Estimates, from a fitted model

# ML-estimated band gap [electron volts]; ML-estimated Debye θ [K]; ML-estimated formation energy [eV per atom]; ML-estimated incompressibility [gigapascals]; ML-estimated volume per atom [Å³]
CaHg$_3$La$_6$Se$_{14}$Sr: 1.8 206 -1.8 55 26.8
Bi$_{1.98}$Tl$_{0.02}$Te$_3$: 0.18 161 -0.16 33.9 33.8
Li2CdPbS4: 2.2 237 -0.9 39.2 23.2
Yb$_{0.95}$La$_{0.05}$V$_2$BiO$_8$: 2.7 359 -2.6 101 13.68
Si0.89Ge0.11: 1.0 554 -0.05 93 20.3
BaCo$_4$O$_7$Sc: 1.5 394 -2.1 120 12.87
MoWSe$_{0.6}$S$_{3.4}$: 1.9 281 -0.9 56 18.21
Ag$_2$K$_2$S$_4$Ti: 2.3 224 -1.1 27.5 24.6
I$_3$KSr: 4.9 125 -1.8 14.5 42.9
CdGdRbS$_3$: 3.4 212 -1.7 33.5 26.8
CdRb$_2$S$_6$Sn$_2$: 2.6 181 -0.9 20.3 28.6
SbSe$_3$Tl$_3$: 1.3 107 -0.35 19.2 29.5
Al$_{0.4}$In$_{0.6}$N: 2.4 510 -0.68 159 13.14
Sb2Rb2Ba4SiSe12: 1.8 160 -1.3 23.2 31.9
Na0.1Li0.9TaO3: 4.4 506 -2.9 141 10.77
F$_2$Ga$_2$O$_4$Si: 6.5 605 -2.8 137 10.33
MnO$_3$Ta: 2.6 414 -2.7 180 11.44
AlNiO$_3$ (space group P6$_3$cm): 1.4 687 -2.3 216 8.91
Ag$_9$Ce$_8$O$_{18}$Rb$_3$: 2.4 269 -2.3 82 17.38
GaHSe: 2.9 208 -0.37 21.3 20.2
AgKMoO$_4$ (space group Cc): 3.3 214 -1.7 37.4 16.75
BiCaK: 0.50 189 -0.8 24.6 38.3
Mg$_2$P$_2$PdSe$_6$: 1.8 208 -0.71 35.7 23.4
NiGa$_{0.4}$In$_{0.6}$Se$_2$: 1.0 213 -0.53 54 21.6
Ba$_{0.97}$Sr$_{0.03}$Se (space group Fm-3m): 3.5 205 -2.3 41.0 35.6
Sc$_{0.95}$In$_{0.05}$F$_3$ (space group Pm-3m): 8.9 464 -4.2 64 16.19
As$_2$In$_2$Yb: 0.18 227 -0.69 59 25.9
Ga$_5$RbSe$_{12}$Sr$_4$: 2.6 201 -1.4 31.3 27.7
Sr$_{0.85}$Ca$_{0.15}$O: 5.6 442 -3.1 96 16.46
ClLa$_2$S$_9$V$_2$: 1.5 265 -1.4 42.2 22.7
K$_2$ReCl$_{5.95}$Br$_{0.05}$: 2.1 174 -1.5 17.5 26.8
K2BaIn4Te8: 1.5 143 -0.8 18.1 35.9